Predictions of a model fitted to DFT.

Calculations on monolayer WSSe (S side down) on Mo(110) with ML-r2SCAN+rVV10 yield an unrelaxed work of adhesion of 1.61 J m⁻².
Calculations on ML BiOBr on a CuZn (110) electrode with ML-r2SCAN+rVV10 yield an unrelaxed work of adhesion of 0.31 J m⁻².
Calculations on ML HfS₂ on a Pb (110) electrode with ML-r2SCAN+rVV10 yield an unrelaxed work of adhesion of 0.48 J m⁻².
With ML-r2SCAN+rVV10, we obtain for ML PtSe₂ on a PdTe₂ electrode an unrelaxed work of adhesion of 0.31 J m⁻².
With ML-r2SCAN+rVV10, we obtain for ML PtSe₂ on a Sc (101̄0) electrode an unrelaxed work of adhesion of 5.25 J m⁻².
With ML-r2SCAN+rVV10, we obtain for ML BiOBr on an In (001) electrode an unrelaxed work of adhesion of 0.29 J m⁻².
Calculations on ML α-In₂Se₃ (tetrahedral In down) on a Pd (111) electrode with ML-r2SCAN+rVV10 yield an unrelaxed work of adhesion of 1.19 J m⁻².
Calculations on ML HfS₂ on a Nb (110) electrode with ML-r2SCAN+rVV10 yield an unrelaxed work of adhesion of 2.47 J m⁻².
Calculations on ML PtS₂ on a HfN (100) electrode with ML-r2SCAN+rVV10 yield an unrelaxed work of adhesion of 2.63 J m⁻².
Calculations on monolayer MoS2 on Rh(100) with ML-r2SCAN+rVV10 yield an unrelaxed work of adhesion of 1.91 J m⁻².
Calculations on monolayer ZrNCl on Fe(110) with ML-r2SCAN+rVV10 yield an unrelaxed work of adhesion of 0.44 J m⁻².
With ML-r2SCAN+rVV10, we obtain for ML WSSe (Se side down) on a ZrSiS electrode an unrelaxed work of adhesion of 0.30 J m⁻².